Machine-learning estimates, not calculations

surrogate r2SCAN+rVV10 gives R-3m PdCoO2(01-12) on Fd-3m LiZn(110) an ideal work of separation of 2.61 J/m^2.
surrogate r2SCAN+rVV10 gives the Ti$_{2}$AlC (0001) [P6$_{3}$/mmc]/Cu$_{3}$Al (021) [Pmmn] interface an ideal work of separation of 4.06 J/m^2.